# Approximate values from a learned model for materials that may not exist (not first-principles results)

1. amorphous Ga–Se–S (12 at.% Ga, 72 at.% Se and 16 at.% S): ML-HSE (remark: a learned potential made the glass) estimated electronic band gap ignoring tail states 1.9 eV
2. amorphous Ge–As–Se (38 at.% Ge, 14 at.% As and 48 at.% Se): ML-HSE (remark: a learned potential made the glass) estimated electronic band gap ignoring tail states 1.8 eV
3. amorphous Sb–Te (49 at.% Sb and 51 at.% Te): ML-r2SCAN+D3 (remark: a learned potential made the glass) estimated electronic band gap ignoring tail states 0.9 eV
4. amorphous Ge–S (12 at.% Ge and 88 at.% S): ML-HSE (remark: a learned potential made the glass) estimated electronic band gap ignoring tail states 3.2 eV
5. amorphous As65Sc24Al11 oxide: ML-r²SCAN (remark: a learned potential made the glass) estimated band gap including tail states 3.6 eV
6. amorphous Si64Ta30Y6 oxide: ML-r²SCAN (remark: a learned potential made the glass) estimated band gap including tail states 4.0 eV
7. amorphous SiTaYOx (Si:Ta:Y = 83:10:7): ML-r²SCAN (remark: a learned potential made the glass) estimated band gap including tail states 4.4 eV
8. amorphous Ga–Sb–Te–Se (14 at.% Ga, 12 at.% Sb, 10 at.% Te and 64 at.% Se): ML-HSE (remark: a learned potential made the glass) estimated electronic band gap ignoring tail states 1.6 eV
9. amorphous Ga–Ge–Se–S (11 at.% Ga, 28 at.% Ge, 5 at.% Se and 56 at.% S): ML-HSE (remark: a learned potential made the glass) estimated electronic band gap ignoring tail states 2.7 eV
10. amorphous Ge–Si–Te–Se (17 at.% Ge, 9 at.% Si, 55 at.% Te and 19 at.% Se): ML-r2SCAN+D3 (remark: a learned potential made the glass) estimated electronic band gap ignoring tail states 1.1 eV
11. amorphous Si–Se–S (12 at.% Si, 31 at.% Se and 57 at.% S): ML-r2SCAN+D3 (remark: a learned potential made the glass) estimated electronic band gap ignoring tail states 2.2 eV
12. amorphous Ge-Mg-O-N (cation ratio Ge:Mg = 93:7, N/(N+O) = 0.22): ML-HSE (remark: a learned potential made the glass) estimated band gap including tail states 3.6 eV
13. amorphous Si7Sb6S87: ML-HSE (remark: a learned potential made the glass) estimated electronic band gap ignoring tail states 2.9 eV
14. amorphous SiScAlOx (Si:Sc:Al = 49:28:23): ML-HSE (remark: a learned potential made the glass) estimated band gap including tail states 5.6 eV
15. amorphous Ge–Si–Te–Se (19 at.% Ge, 14 at.% Si, 20 at.% Te and 47 at.% Se): ML-r2SCAN+D3 (remark: a learned potential made the glass) estimated electronic band gap ignoring tail states 1.5 eV
16. amorphous Al52Si48 oxynitride with 21% N: ML-r²SCAN (remark: a learned potential made the glass) estimated band gap including tail states 3.6 eV